{"formula": "MnCdSe₂", "sg": "Cm, No. 8", "xc": "ML-HSE06", "electronic dielectric constant": 5.70}
{"formula": "Er₂Cr₃O₁₂", "sg": "Ia-3d, No. 230", "xc": "ML-PBE0", "electronic dielectric constant": 3.18}
{"formula": "NiNb₆O₁₆", "sg": "P1, No. 1", "xc": "ML-r2SCANh", "electronic dielectric constant": 5.24}
{"formula": "Co₂Si(As₂O₇)₂", "sg": "C2/c, No. 15", "xc": "ML-HSE06", "electronic dielectric constant": 3.03}
{"formula": "FeCoP₈C₈", "sg": "P1, No. 1", "xc": "ML-HSE06", "electronic dielectric constant": 9.0}
{"formula": "Tb₃O₄F", "sg": "C2/m, No. 12", "xc": "ML-r2SCAN and HSE06", "electronic dielectric constant": 3.55}
{"formula": "Si₂B₇P₇", "sg": "R3m, No. 160", "xc": "ML-r²SCAN", "electronic dielectric constant": 9.5}
{"formula": "La₂Hf₃O₉", "sg": "C2/m, No. 12", "xc": "ML-r2SCAN and r2SCAN+rVV10", "electronic dielectric constant": 4.41}